# Properties predicted by machine learning for possibly hypothetical materials

crystal & space group & system & functional & remark & result \\
\hline
Zn$_4$MgLu$_6$Se$_9$S$_5$ & P$\bar{1}$ & - & ML-r²SCAN+rVV10 & - & modulus of elasticity in shear 32.2 GPa \\
CdSiC glass (atomic ratio Cd:Si:C = 11:25:64, density 1.951 g/cm³) & - & - & ML-r²SCAN+rVV10 & a learned potential made the glass & elastic modulus 119 GPa \\
In$_3$SiO$_6$ & R$\bar{3}$ & - & ML-DFT (r2SCAN) & - & modulus of elasticity in shear 58 GPa \\
Immm CsS(101) on I-42m Cu2CdSiTe4(001) & - & - & ML-r²SCAN+rVV10 & this method failed a lab check & work of separation W$_{sep}$ 0.43 J m-2 \\
monolayer Sb2Te3 on WSi2(110) & - & - & ML-r²SCAN+rVV10 with HSE06 band edges & this method failed a lab check & barrier height Φ$_{Bn}$ -0.22 eV \\
RhSrTeSi$_6$ & P$\bar{3}$1c & (10$\bar{1}$2) face & ML-DFT (r2SCAN) & - & E$_{surf}$ 0.76 J m-2 \\
ReNClF$_5$ & P2$_1$/m & - & ML-r²SCAN and r²SCAN+rVV10 & - & ε$_s$ 4.33 \\
InPd$_6$Fe & P4/mmm & (112) face & ML-DFT-PBEsol & - & work function φ 4.90 eV \\
In$_{23.5}$Al$_{10.5}$Ga$_4$Zn$_{2.4}$O$_{59.5}$ glass & - & - & ML-r²SCAN+rVV10 & a learned potential made the glass & elastic modulus 114 GPa \\
BaSr2Si2O7 & C2/m & - & ML-hybrid DFT (HSE06) & - & electronic dielectric constant 2.85 \\
ErH₂ contact to H-terminated diamond (111) & - & - & ML-DFT (r2SCAN) & - & interface energy 0.19 J m-2 \\
ZrPu$_2$K$_2$Se$_6$ & C2/m & - & ML-hybrid DFT (HSE06) & - & predicted energy band gap 1.88 eV \\
Ge with a Nb$_{0.9}$Er$_{0.1}$O$_{1.75}$Sb$_{0.44}$ overlayer & - & - & ML-r²SCAN with hybrid band edges & a learned potential made the glass; this method failed a lab check; 4f levels left out & barrier height for electrons going from the semiconductor to the insulator 1.15 eV \\
TiHfSi & P$\bar{6}$2m & - & ML-DFT (r2SCAN) & - & predicted energy band gap 0.00 eV \\
KTa$_x$Nb$_{1-x}$O$_3$ (x = 0.5)/LaGaO$_3$ heterostructure (substrate: KTaO$_3$(001)) & - & - & an ML model of a dielectric-dependent hybrid + spin-orbit coupling & this method failed a lab check & barrier height for electrons going from the first layer to the second layer 2.21 eV \\
TaSiB glass (atomic ratio Ta:Si:B = 6:42:52) & - & - & ML-DFT (r2SCAN) & a learned potential made the glass; the modulus is about 15% above a fully relaxed glass's & elastic modulus 138 GPa \\
Sc$_2$ZnO$_4$ spinel & - & Zn–Sc antisite pair, charge: 0 & ML-DFT (r2SCAN) & - & antisite pair formation energy (nearby sites) 0.91 eV \\
HfMg$_3$O$_5$ & P$\bar{1}$ & Mg–Hf antisite pair, charge: 0 & ML-DFT (r2SCAN) & - & antisite pair formation energy (nearby sites) 0.69 eV \\
CaCoGeTa$_3$O$_{12}$ & R3c & - & ML-DFT (r2SCAN) & - & modulus of elasticity in shear 101 GPa \\
Ag(001) on TiC(110) (rock salt structure) & - & - & ML-r²SCAN+rVV10 & this method failed a lab check & work of separation W$_{sep}$ 2.37 J m-2 \\
Cu$_3$Au (111) in contact with MgF$_2$ (110) (rutile type) & - & - & ML-r²SCAN+rVV10 & this method failed a lab check & work of separation W$_{sep}$ 0.54 J m-2 \\
SnAl$_2$Te & I$\bar{4}$2d & (110) face & ML-r²SCAN+rVV10 & - & E$_{surf}$ 0.71 J m-2 \\
Be$_4$PoTe$_2$S & R3m & neutral $\mathrm{V_{Be}}$, Be-rich limit & ML-DFT (r2SCAN) & - & defect formation enthalpy ΔH$_f$ 1.35 eV \\
CdCu$_2$SiTe$_2$S$_2$ & Fmm2 & $\mathrm{Li_{Cd}}$ & ML-r²SCAN with HSE06 band edges & further charges may be stable & ε(0/1-) − E$_v$ 0.05 eV \\